Values estimated by a neural network for materials that may not exist

When La2Be2SiO7 (P21) is calculated with ML-r2SCAN meta-GGA, the shear modulus is 78 GPa. When Ba3ZnO4 (P21/m) is calculated with ML-r2SCAN meta-GGA, the bulk modulus is 70 GPa. We ran ML-r2SCAN+rVV10 on Ce4Y3Sc9Tl16S32 (R3m) and found that its energy of formation is -1.61 eV per atom. We ran ML-r2SCAN+rVV10 on Si-ended CoSi(111) with a Ru(0001) overlayer (remark: this method failed a lab check) and found that its work of separation is 4.33 J/m². We ran ML-r2SCAN+rVV10 on the (0001) surface of MgIrBr (P-3m1) and found that its work function is 5.00 eV. We ran ML-r2SCAN with HSE06 band edges on a vacant oxygen site (Va_O) in Mn5(BO3)3F (Pnma) (remark: further charges may be stable) and found that its transition level above valence band (0/-1) is 4.05 eV. When LaTl2MoW4O16 (C2/m) is calculated with ML-r2SCAN, quasi-harmonic to first order, the mean linear thermal expansion at 300 K by r2SCAN is 6.7 10⁻⁶/K. We ran ML-r2SCAN meta-GGA on the amorphous ZrO2/NiW interface (remark: a learned potential made the glass; this method failed a lab check) and found that its effective work function is 4.20 eV. When amorphous Hf34.3Lu3.6Si2.4O20.9N38.7 is calculated with ML-r2SCAN meta-GGA (remark: a learned potential made the glass), the static dielectric constant is 24.2. When the VNi2Te3 homobilayer is calculated with ML-r2SCAN+rVV10 (remark: this method failed a lab check), the work of separation is 0.357 J/m². When AcVO4 (P-1) is calculated with ML-r2SCAN meta-GGA, the mean electron mass is 7.7 electron masses. When LiYF4(101) with a Pb(111) overlayer is calculated with ML-r2SCAN+rVV10 (remark: this method failed a lab check), the work of separation is 0.27 J/m². When a (40-1) slab of Cs5NpS6 (C2/m) is calculated with ML-RPBE, the adsorption energy of N by RPBE is 1.56 eV. When YPdGa2Sn4 (P-31m) is calculated with ML-r2SCAN meta-GGA, the bulk modulus is 66 GPa. We ran ML-r2SCAN+U on Cr(LuF4)2 (Cc) (at 300 K) and found that its isotopically pure lattice thermal conductivity is 1.68 W/(m K). We ran ML-r2SCAN with HSE06 band edges on the ScNi2/α-Ga2O3(0001) interface (remark: this method failed a lab check) and found that its electron barrier is 0.04 eV. We ran an ML model of a dielectric-dependent hybrid + spin-orbit coupling on a PbTi0.25Hf0.75O3/BiIn0.25Sc0.75O3 heterostructure on a (001) AgNbO3 substrate (remark: this method failed a lab check) and found that its electron barrier from the first layer into the second is 0.42 eV. We ran ML-r2SCAN meta-GGA on Cs2KLi6B3S9 (P-1) and found that its electronic permittivity by r2SCAN is 3.42. When a (130) slab of FrCuSb2S4 (C2/c) (from the bulk band edges) is calculated with ML-HSE06 hybrid DFT, the ionization potential is 4.82 eV. When C12H32N2O9 (C2) is calculated with ML-HSE06 hybrid DFT, the electronic permittivity is 2.30. When BeZnGa2As2Te2 (P2) is calculated with ML-r2SCAN meta-GGA, the energy of formation is -0.45 eV per atom. When the amorphous HfSiO4/TiSi interface is calculated with ML-r2SCAN meta-GGA (remark: a learned potential made the glass; this method failed a lab check), the effective work function is 4.05 eV. We ran ML-r2SCAN on a learned potential's paths on Sc migration by the interstitial mechanism in Ba3Sc2Ge4O14 (C2) (charge: 2, path: the easiest) and found that its migration barrier is 1.33 eV. We ran ML-DFT (PBEsol) on RhPtGa3 (Immm) and found that its energy of formation is -0.57 eV per atom.